Estimates from a network trained on simulations (not simulated directly):

## monoclinic Ga2O7Pt2 (#12)
ML-r2SCAN meta-GGA results
Debye temperature from the mean phonon frequency: 768 K